# A fitted model's guesses for known or invented materials

Calculations on Zr2CoCu (P4/mmm) with ML-DFT-r2SCAN yield an imaginary part of the dielectric constant due to interband transitions at 5 eV of 10.9.
With ML-DFT-r2SCAN, we obtain for Sc2RuPt (P4/mmm) an imaginary part of the dielectric constant due to interband transitions at 5 eV of 12.8.
Calculations on La12Mg10NbSiSb3 (Cmmm) with ML-DFT-r2SCAN yield an imaginary part of the dielectric constant due to interband transitions at 5 eV of 5.65.
Calculations on Ca5Ge (P4/mmm) with ML-DFT-r2SCAN yield an imaginary part of the dielectric constant due to interband transitions at 5 eV of 3.25.
Calculations on ZnGa3 (Pm-3m) with ML-DFT-r2SCAN yield an imaginary part of the dielectric constant due to interband transitions at 5 eV of 1.05.
With ML-DFT-r2SCAN, we obtain for SrLa2Mg9 (R-3m) an imaginary part of the dielectric constant due to interband transitions at 5 eV of 2.74.
Calculations on Y2SrS (Cmcm) with ML-DFT-r2SCAN yield an imaginary part of the dielectric constant due to interband transitions at 5 eV of 3.73.
With ML-DFT-r2SCAN, we obtain for MnTi (Imma) an imaginary part of the dielectric constant due to interband transitions at 5 eV of 9.1.
Calculations on NbNi4Pt (F-43m) with ML-DFT-r2SCAN yield an imaginary part of the dielectric constant due to interband transitions at 5 eV of 8.22.
With ML-DFT-r2SCAN, we obtain for BaZn3Ge2 (C2/m) an imaginary part of the dielectric constant due to interband transitions at 5 eV of 5.99.
Calculations on La2Mg6Sn3 (P-62m) with ML-DFT-r2SCAN yield an imaginary part of the dielectric constant due to interband transitions at 5 eV of 5.01.
Calculations on Sr6RhNi2 (P-31m) with ML-DFT-r2SCAN yield an imaginary part of the dielectric constant due to interband transitions at 5 eV of 1.83.
Calculations on Nb15Ru (Pm-3m) with ML-DFT-r2SCAN yield an imaginary part of the dielectric constant due to interband transitions at 5 eV of 19.7.
Calculations on Nd3Nb5Fe3BRu (C2) with ML-DFT-r2SCAN yield an imaginary part of the dielectric constant due to interband transitions at 5 eV of 9.5.
Calculations on AgV (R-3m) with ML-r2SCAN+rVV10 yield an imaginary part of the dielectric constant due to interband transitions at 5 eV of 5.98.
Calculations on Mg2Ir3Sn (P63/mmc) with ML-DFT-r2SCAN yield an imaginary part of the dielectric constant due to interband transitions at 5 eV of 6.87.
With ML-DFT-r2SCAN, we obtain for SrCa2Au2 (P4/nmm) an imaginary part of the dielectric constant due to interband transitions at 5 eV of 4.64.
Calculations on ordered Ta0.5Nb0.5Ga0.5In0.5 (P-3m1) with ML-DFT-r2SCAN yield an imaginary part of the dielectric constant due to interband transitions at 5 eV of 12.2.
With ML-DFT-r2SCAN, we obtain for Cu3Sn2 (Fdd2) an imaginary part of the dielectric constant due to interband transitions at 5 eV of 6.28.
Calculations on Au6GaSi (P-1) with ML-DFT-r2SCAN yield an imaginary part of the dielectric constant due to interband transitions at 5 eV of 5.12.
With ML-DFT-r2SCAN, we obtain for Sr2Nb3Ga6Ni (P4mm) an imaginary part of the dielectric constant due to interband transitions at 5 eV of 8.46.
With ML-DFT-r2SCAN, we obtain for TaPd6Al (P63/mmc) an imaginary part of the dielectric constant due to interband transitions at 5 eV of 7.11.
Calculations on Fe4Mo3Ru3Pt8 (Pm) with ML-DFT-r2SCAN yield an imaginary part of the dielectric constant due to interband transitions at 5 eV of 8.08.
With ML-DFT-r2SCAN, we obtain for ZrNiCuSc (I-4m2) an imaginary part of the dielectric constant due to interband transitions at 5 eV of 9.7.